Estimates, from a fitted model

# ML-estimated band gap [eV]; ML-estimated Debye temperature [K]; ML-estimated static dielectric constant
CaY1.94Lu0.06S4 = 2.9 320 14.7
Tl2Se3 = 1.1 130 28.3
Cl6SeTl2 = 2.5 150 12.4
Ag5FeCrGe2S9 = 1.6 230 10.8
Ca0.9955Gd0.003Ti0.3Zr0.7O3 = 4.0 600 65
ZrIn2Te3 = 0.14 160 53
PdRb2Te2 = 1.3 150 9.8
CeS3Sb = 1.3 250 27.4
ErCuMnO3 = 3.0 340 11.3
Fe2SmLaO6 = 2.0 460 30.0
MnS3Zr = 1.6 300 21.4
Cs2CuB3Se6 = 2.2 170 7.3
ScTlTe1.94Se0.06 = 0.62 170 28.4
Mg0.05Mn0.95O = 3.9 510 19.6
KAl0.32Te1.68O6 = 2.1 380 10.6
Sm2Cs2Sb2Se9 = 1.5 160 16.8
Nd0.4La1.6Ge2Se7 = 1.6 210 14.3
BeSb2Sn = 0.52 280 15.3
InBa3Se4Br = 2.8 190 12.7
Na2CdGeS4 = 2.9 240 9.0
CoO3Tl = 1.0 330 20.8
BiZnOS0.5Se0.5 = 1.3 230 57
Mn2Hf3Li6Sr2N10 = 1.5 460 18.8
Si2Hg3O7 = 3.5 250 8.8
SrPdTa2S8 = 1.1 230 20.9
AgScSe2 = 1.3 220 20.8
Be0.36Zn0.64Se = 3.5 310 8.7
Ga0.6B0.4N (#186) = 4.3 760 9.9
Li0.2Zn0.5Ge1.5Ga0.8N3 = 3.2 590 9.9
MgSbSe3 = 1.5 200 24.0
HoFeS0.9O2.1 = 1.5 350 18.0
Al0.06Ga0.94P = 2.3 440 11.1